Rough figures, taken from calculations and perturbed at random

{"formula": "tetragonal SrTiO3", "case": "interstitial H beside F replacing an O atom", "xc": "approximate HSE06", "remark": "sensitive to the host's soft mode; the perfect host can distort, which the reference lacks", "complex binding energy for total charge +2 [eV]": -0.28}
{"formula": "monoclinic HfO2", "case": "complex of a magnesium atom occupying a hafnium site and a Ta_Hf substitution", "xc": "approximate HSE06", "binding energy for all-neutral constituents [eV]": 3.06}
{"formula": "InGaZnO4", "sg": "P2/m", "case": "F at an interstitial site adjacent to the Al-on-Ga substitution, an ordered alloy", "xc": "approximate HSE06", "remark": "Al_Ga–F_i can rearrange into a lower defect; F_i can rearrange into a lower defect", "defect-pair binding energy for Al_Ga(0) + F_i(+2) → Al_Ga–F_i(+2) [eV]": 0.68}
{"formula": "cubic Y2O3", "case": "complex of Al at an Y site and N on the O site", "xc": "approximate HSE06", "binding energy in the neutral charge state [eV]": 1.07}
{"formula": "bixbyite In2O3", "sg": "Ia-3", "case": "Zr_In substitution beside Ge in place of one In atom", "xc": "approximate HSE06", "binding energy (positive if they attract) (Ge_In(+1) + Zr_In(+1) → Ge_In–Zr_In(+2)) [eV]": -0.22}
{"formula": "wurtzite GaN", "case": "C on N's site next to Si on Ga's site", "xc": "approximate HSE06", "fixed-charge binding energy for C_N(-1) + Si_Ga(+1) → C_N–Si_Ga(0) [eV]": 0.74}
{"formula": "anatase TiO2", "sg": "I41/amd", "case": "F_O-V_O pair", "xc": "approximate HSE06", "binding energy of the +3 complex [eV]": -0.35}
{"formula": "β-Si3N4", "case": "nearest-neighbour pair of substitutional P on the Si site and Ge substituting for Si", "xc": "approximate HSE06", "binding energy of the -1 complex [eV]": 0.24}
{"formula": "theta-Al2O3", "case": "Ga on Al's site next to Si on Al's site", "xc": "approximate HSE06", "pair binding energy at total charge -1 [eV]": 0.98}
{"formula": "hafnon, HfSiO4", "case": "N_O substitutional defect in the first coordination shell of the B-on-Si substitution", "xc": "approximate HSE06", "remark": "B_Si–N_O(+4) has rearranged away from the named sites", "association energy for B_Si(0) + N_O(+4) → B_Si–N_O(+4) [eV]": 4.5}
{"formula": "Hf0.5Zr0.5O2 in hafnia's polar orthorhombic form, with Hf and Zr in alternate (001) planes", "case": "substitutional F on the O sublattice next to Y at a Hf site", "xc": "approximate HSE06", "binding energy (positive if they attract) (F_O(-1) + Y_Hf(-1) → F_O–Y_Hf(-2)) [eV]": 0.27}
{"formula": "α-quartz SiO2", "sg": "P3221", "case": "P on Si's site next to Sn on Si's site", "xc": "approximate HSE06", "binding energy of the neutral pair [eV]": 1.61}
{"formula": "diamond cubic Si", "case": "As at a Si site paired with Se replacing a Si atom", "xc": "approximate HSE06", "defect-pair binding energy for As_Si(+1) + Se_Si(0) + e⁻ → As_Si–Se_Si(0) [eV]": 1.18}
{"formula": "zinc-blende GaAs", "sg": "F-43m", "case": "complex of beryllium on the gallium site and indium in place of one gallium atom", "xc": "approximate HSE06", "E_B (neutral) [eV]": -0.48}
{"formula": "zinc-blende CdTe", "sg": "F-43m", "case": "nearest-neighbour configuration of the Na-on-Cd substitution and an empty Cd lattice site", "xc": "approximate HSE06", "binding energy (positive if they attract) (Na_Cd(-1) + v_Cd(0) + h⁺ → Na_Cd–v_Cd(0)) [eV]": 0.67}
{"formula": "rutile GeO2", "case": "Al on the Ge site next to Al on the Ge site", "xc": "approximate HSE06", "E_B (neutral) [eV]": 0.69}